Neural-network predictions for materials that may not exist.

SrHf(AsO4)2 (C2/m, monoclinic) was studied in ML-r2SCAN shifted to the HSE06 gap, where its photon energy at which the direct absorption coefficient reaches 10 μm⁻¹ equals 6.83 eV.
Within ML-r2SCAN+rVV10, TaN-terminated ε-TaN-type TaN(0001) covered by Pt(001) (remark: this method failed a lab check) is found to have a Young contact angle θY of 79 degrees.
Within ML-DFT-r2SCAN, LaYIrGa (Amm2) is found to have a DOS at the Fermi level (SOC included) of 0.73 per eV per atom.
Within ML-r2SCAN+rVV10 with HSE06 band edges, Im-3m Fe(100) on Pca21 Bi2MoO6(110) (remark: this method failed a lab check) is found to have a Schottky barrier Φp of 2.66 eV.
Within ML-DFT-r2SCAN, VAu2Ga (P6_3/mmc, hexagonal) is found to have an interband contribution to ε2 at 1.25 eV of 26.7.
ZnMgV4O12 (C2/c, monoclinic) was studied in ML-DFT-r2SCAN, where its ωLO,max at Γ equals 1054 cm-1.
Within ML-DFT-r2SCAN, K3SrCa9Ag3S8 (P4/mmm) is found to have a resistivity–mean free path product along the best axis of 37.0 ×10⁻¹⁶ Ω m².
Within ML-DFT-r2SCAN, ZnCrIr2Al4 (Amm2) is found to have an interband contribution to ε2 at 0.75 eV of 30.3.
KRb3Zr2Sb3AsS12 (P3, trigonal) (evaluated at temperature T = 300 K) was studied in ML-r2SCAN+rVV10, where its frequency at which the normalised accumulated lattice thermal conductivity reaches 50% equals 25.3 cm-1.
Within ML-DFT-r2SCAN, Sc2Hf (C2/m, monoclinic) is found to have a shear sound velocity of 2.72 km/s.
NaPuWO4(SO4) (I-4, tetragonal) was studied in ML-r2SCAN shifted to the HSE06 gap, where its Δn at 589 nm equals 0.029.
Within ML-DFT-HSE06, the (001) surface of Ca3W5Se6S7 (Immm) (from the bulk band edges) is found to have an electron affinity (EA) of 3.80 eV.
Within ML-r2SCAN+rVV10, Li2PbPaCl8 (P-1, triclinic) is found to have a conduction-band density-of-states effective mass of 9.3 mₑ.
TiSnPtIn (I-4m2, tetragonal) was studied in ML-DFT-r2SCAN, where its DOS at the Fermi level (SOC included) equals 0.495 per eV per atom.
Fr2PoBr6 (Fm-3m, cubic) was studied in ML-r2SCAN+rVV10 shifted to the HSE06 gap, where its ideal solar cell efficiency for a 0.5 μm thick absorber with direct absorption only equals 1.7 %.
Within ML-DFT-r2SCAN, V4PdC3 (R3m, rhombohedral) is found to have a reflectance trough wavelength of 464 nm.